Compound & Space group & System & Method & Remark & Result \\
\hline
double-layer TaS$_4$Br & - & - & ML-r2SCAN+rVV10 & this method failed a lab check & separation energy per unit area 0.25 J/m^2 \\
Cu$_3$Au (111) coating on SrO-terminated SrTiO$_3$ (001) & - & - & ML-r2SCAN+rVV10 with HSE06 band edges & - & n-type Schottky barrier 1.3 eV \\
KTl$_2$VCl$_5$ & Immm & - & ML-r2SCAN+U+rVV10 & - & electron effective mass 1.5 mₑ \\
IrCo3Al8 & P4/mmm & (210) surface & ML-DFT (r2SCAN) & - & surface energy γ 2.0 J/m^2 \\
CaSbO$_3$ & R3 & Li interstitial (Li$_{i}$) & ML-hybrid DFT (HSE06) & further charges may be stable & (+/0) thermodynamic transition level above the valence band edge 2.6 eV \\
amorphous Ga$_{0.08}$Si$_{0.16}$Sb$_{0.2}$Se$_{0.12}$S$_{0.44}$ & - & - & ML-hybrid DFT (HSE06) & a learned potential made the glass & predicted E$_{gap}$ (excl. tail states) 2.3 eV \\
KLiZnSbP & P4/nmm & (112) slab & ML-DFT (r2SCAN) & - & work function Φ 3.3 eV \\
BaCuAg$_4$Pb$_3$Au$_3$O$_8$ & Imm2 & - & ML-DFT (r2SCAN) & - & average LTC at room temperature excluding isotope scattering, from r2SCAN Boltzmann transport calculations 0.9 W/(m·K) \\
C & P63/mmc & dilute Co solute & ML-r2SCAN+rVV10 & - & ΔH$_{sol}$ (elemental solute reference) 5.3 eV \\
HgScAlSiO$_6$ & C2 & - & ML-r2SCAN+U & - & rigidity modulus 50 GPa \\
amorphous As$_{0.62}$Te$_{0.38}$ & - & - & ML-r2SCAN+rVV10 & a learned potential made the glass & ρ 5.2 g/cm^3 \\
orthorhombic CaCl$_2$ (010) on tetragonal Si$_3$Ge (110) [diamond structure (100)], fit 2 & - & - & ML-r2SCAN+rVV10 with HSE06 band edges & - & VBM of the film relative to the substrate -3.8 eV \\